intermetallic Sr₂PdMg₃ in #25 | ML-r²SCAN | highest plasma frequency 5.00 eV